All values below are estimates from a machine-learned model of what the named method would give, not calculations or measurements. Some random noise has been added.

The entry for an interface between Mo3Ge (A15) and Ge(110) containing a single tin atom replacing Ge (remark: an idealized interface) records the ML-predicted r2SCAN meta-GGA dopant segregation energy as -0.1 eV.
For a system consisting of a single carbon interstitial at the interface of Ge(111) with an overlayer of Zr5Ge3 (Mn5Si3 type) (remark: an idealized interface), the ML-predicted r2SCAN meta-GGA interfacial dopant segregation energy is -6.9 eV.
The value we adopt for the ML-predicted r2SCAN meta-GGA interface segregation energy (referenced to the dopant inside the semiconductor, negative if the best interface site attracts it) of bismuth substituting for Si at the junction of Re (hcp) and Si(110) (remark: an idealized interface) is about -1.1 eV.
The segregation energy (energy change on moving the dopant from inside the semiconductor to its most stable interface site) for the Ta/Ge(001) interface with the Se_Ge substitutional defect (remark: an idealized interface), according to ML-predicted r2SCAN meta-GGA, is -2.23 eV.
Note on a single titanium interstitial sitting between the amorphous Hf2La2O7 film and the Si(001) surface (remark: an idealized interface; a learned potential made the glass): minimum segregation energy (interface minus semiconductor interior, at the most favourable site) with ML-predicted r2SCAN meta-GGA is -1.71 eV.
We consider selenium occupying one Ge site at the interface of ZrSi on Ge(001) (remark: an idealized interface), for which the ML-predicted r2SCAN meta-GGA interface segregation energy (referenced to the dopant inside the semiconductor, negative if the best interface site attracts it) is -2.7 eV.
The ML-predicted r2SCAN meta-GGA prediction for the segregation energy (negative when the best interface site is more stable than a site inside the semiconductor) of the scandium interstitial at the SiGe(001) face beneath a layer of Ru (hcp) (remark: an idealized interface) is -2.23 eV.
For interstitial fluorine sitting between the Mo3Ge film and the Si(111) surface (remark: an idealized interface), the ML-predicted r2SCAN meta-GGA segregation energy (best interface site versus semiconductor bulk, negative values favour pile-up) is -1.56 eV.
Entry for substitutional bismuth on the Si site at the interface that Si(111) forms with Pd5In3 (relaxed from COD 1539292) (remark: an idealized interface): ML-predicted r2SCAN meta-GGA best-site segregation energy = -1.3 eV.
Applied to the W_i defect placed at the W-on-Ge(111) interface (remark: an idealized interface), ML-predicted r2SCAN meta-GGA gives the interfacial dopant segregation energy as -4.17 eV.
What does ML-predicted r2SCAN meta-GGA give for the dopant segregation energy (best interface site relative to the semiconductor interior, negative if the interface is preferred) of hafnium at an interstitial site located at the Ge(001)/Ti5Si3 (Mn5Si3 type) boundary (remark: an idealized interface)? -2.6 eV.
